Within ML-HSE06, NaMo(PO4)2 in P-1 is found to have a predicted bandgap of 1.96 eV.
Nb3CuP6Pd2 in P63/mmc was studied in ML-HSE06, where its predicted bandgap equals 0.00 eV.
Within ML-HSE06, Zn2TeSe in P-4m2 is found to have a predicted bandgap of 1.95 eV.
C16H14N2S3 in P-1 was studied in ML-HSE06, where its predicted bandgap equals 2.93 eV.
K2CdI2F2 in I4/mmm was studied in ML-HSE06, where its predicted bandgap equals 3.80 eV.
Within ML-HSE06, LiCa2Mg12Ni4AlO20 in P-1 is found to have a predicted bandgap of 5.16 eV.
Within ML-HSE06, BiAsTe2S in R3m is found to have a predicted bandgap of 0.79 eV.
Within ML-HSE06, Li3Be3Al6B3Pb3O22 in P31c is found to have a predicted bandgap of 4.40 eV.